Surrogate-model predictions

compound; functional; remark; result
Fd-3m ScNi2(110) on P-43m Cu3NbS4(110); ML-estimated r2SCAN+rVV10; this method failed a lab check: work of separation; work per unit area to separate the interface into two free surfaces 2.28 J/m^2
hexagonal Tb(0001)/tetragonal Mo₅Si₃(110); ML-estimated r2SCAN+rVV10; -; work per unit area to separate the interface into two free surfaces 3.68 J/m^2
cubic TiN(100)/tetragonal HgCdTe₂(100) [zincblende (110)]; ML-estimated r2SCAN+rVV10; this method failed a lab check: work of separation; work per unit area to separate the interface into two free surfaces 0.57 J/m^2
cubic Al(111)/cubic CoAl(110); ML-estimated r2SCAN+rVV10; -; work per unit area to separate the interface into two free surfaces 3.12 J/m^2
monoclinic Ga₄GeO₈(001)/tetragonal Ba₂ZnN₂(001); ML-estimated r2SCAN+rVV10; -; work per unit area to separate the interface into two free surfaces 1.09 J/m^2
cubic Mo(110)/orthorhombic Na₂PtO₂(001); ML-estimated r2SCAN+rVV10; this method failed a lab check: work of separation; work per unit area to separate the interface into two free surfaces 1.43 J/m^2
tetragonal TaO₂(100)/cubic ScAs(100); ML-estimated r2SCAN+rVV10; -; work per unit area to separate the interface into two free surfaces 1.27 J/m^2
P42/mnm MgTa2O6(100) on P42/mnm TiO2(100); ML-estimated r2SCAN+rVV10; -; work per unit area to separate the interface into two free surfaces 2.69 J/m^2
Ag(111)/NbO(110) (niobium monoxide type); ML-estimated r2SCAN+rVV10; this method has passed no lab check, and failed one on pairs that react; reversible work per unit area to separate the interface into two free surfaces 2.11 J/m^2
La(111)/Mo₂N(100) (anti-anatase type); ML-estimated r2SCAN+rVV10; this method has passed no lab check, and failed one on pairs that react; reversible work per unit area to separate the interface into two free surfaces 2.56 J/m^2
orthorhombic GeS(100)/cubic GaSb(111)A; ML-estimated r2SCAN+rVV10; -; work per unit area to separate the interface into two free surfaces 0.44 J/m^2
P63/mmc Nb2GaC(0001) on Pm-3m ScRh3(110); ML-estimated r2SCAN+rVV10; -; work per unit area to separate the interface into two free surfaces 5.41 J/m^2
Im-3m Cs(100) on Pnma CaTiO3(010); ML-estimated r2SCAN+rVV10; this method failed a lab check: work of separation; work per unit area to separate the interface into two free surfaces 0.85 J/m^2
cubic Fe₃Si(111)/cubic YPt₃(100); ML-estimated r2SCAN+rVV10; -; work per unit area to separate the interface into two free surfaces 4.64 J/m^2
cubic NdHg(100)/tetragonal CdZnTe₂(001) [zincblende (100)]; ML-estimated r2SCAN+rVV10; this method failed a lab check: work of separation; work per unit area to separate the interface into two free surfaces 1.65 J/m^2
cubic BaSnO₃(100)/tetragonal HgCdTe₂(001) [zincblende (100)]; ML-estimated r2SCAN+rVV10; -; work per unit area to separate the interface into two free surfaces 0.49 J/m^2